ML-r2SCAN+rVV10 gives monoclinic Na<sub>6</sub>CoS<sub>4</sub> (#4) (remark: without LO-TO splitting) a highest optical phonon frequency at Γ of 317 cm⁻¹.
ML-r2SCAN+rVV10 gives orthorhombic Y<sub>2</sub>InOsC<sub>4</sub> (#62) an estimated band gap E<sub>g</sub> of 0.00 eV.
ML-r2SCAN gives a-W–Ni–Ir (45 at.% W, 41 at.% Ni and 14 at.% Ir) (remark: a learned potential made the glass) an energy of formation of 0.15 eV per atom.
ML-r2SCAN+rVV10 with HSE06 band edges predicts that monolayer MoS2 on Cu(100) (remark: this method failed a lab check) has an E<sub>c</sub> − E<sub>F</sub> at the interface of 0.57 eV.
ML-r2SCAN+rVV10 predicts that monolayer BiOI on 1T-TaS2 has a work of adhesion W<sub>adh</sub> for rigid separation of 0.25 J m⁻².
ML-r2SCAN predicts that Ca2Cu3GaGe4 (P-4m2) has a formation enthalpy of -0.38 eV per atom.
ML-r2SCAN+rVV10 predicts that tetragonal Li<sub>2</sub>In<sub>5</sub>Sb<sub>3</sub>Te<sub>4</sub> (#119) has a rigidity modulus of 16.0 GPa.
ML-r2SCAN predicts that Rb2TlTeO3F3 (P21/m) has an electron band mass of 1.22 mₑ.